Properties predicted by machine learning for known or invented materials:

Calculations on Ag3Ca2FeF9 in No. 12 with ML-r2SCAN+U yield a mean electron mass of 0.6 m_e.